This document contains no calculations or measurements, only machine-learned estimates of what each named method would give. Some random noise has been added.

Method: estimated HSE06; property: pair binding energy; structure: the W-on-Si substitution and a single Ta interstitial in adjacent positions in the silicon lattice (remark: all defects neutral); value: about 2.37 eV.
For the defect binding energy (pair and separate parts all uncharged, positive means bound) for an interstitial Ni atom adjacent to vanadium at an interstitial site in germanium, the estimated HSE06 value is about 0.7 eV.
Going by estimated HSE06, the pairing energy (isolated neutral defects minus neutral pair, positive if bound) for a defect pair in Ge (Fd-3m) with a single Bi atom replacing Ge next to interstitial F should be about 1.22 eV.
The estimated HSE06 complex binding energy (sum of the two neutral formation energies minus that of the neutral pair) for a defect pair in Ge with a monovacancy next to the Cl-on-Ge substitution is 1.7 eV.
This section concerns an extra Mo atom between lattice sites bound to the dopant-decorated vacancy Te3V in Si (Fd-3m), whose interstitial trapping energy (energy before capture minus energy after, neutral charge states throughout) in estimated HSE06 is 1.9 eV.
In this work, the neutral-pair binding energy for the Mg-on-Ge substitution in the first coordination shell of interstitial Au in SiGe (F-43m) at the estimated HSE06 level is 2.63 eV.
Next is Hf on a host lattice site immediately neighbouring interstitial Au in silicon, where estimated HSE06 puts the pair binding energy (energy of the isolated neutral defects minus that of the neutral pair) at 2.4 eV.
The value we adopt for the estimated HSE06 defect-defect binding energy of the Pd_i defect paired with Na at a site normally held by Ge at nearest-neighbour distance in germanium (remark: all defects neutral) is about 2.6 eV.
Modelling silicon with substitutional Br on the Si site sitting right next to one Li atom in place of a host Si atom with estimated HSE06, one finds that the binding energy (neutral pair relative to its separate neutral parts, positive if bound) is 3.4 eV.
In the case of an extra O atom between lattice sites as a nearest neighbour of a single Au atom replacing Si in SiGe, ordered as zinc blende (the real alloy is random) (remark: all defects neutral), the binding energy from estimated HSE06 is about 0.46 eV.
For the Pt interstitial bound to the vacancy-dopant cluster Be3V in germanium (remark: all defects neutral), we find the estimated HSE06 stepwise interstitial binding energy to be 3.7 eV.
